Estimates, from a fitted model

# ML-estimated static permittivity; ML-estimated band gap energy [electronvolts]; ML-estimated temperature of fusion [K]; ML-estimated average atomic volume [Å³ per atom]; ML-estimated Debye θ [K]
CoCa2Ge2O7 is 12.4 3.42 1600 13.48 366
LaInS3 (lanthanum indium sulfide) is 22.1 1.60 1500 22.9 277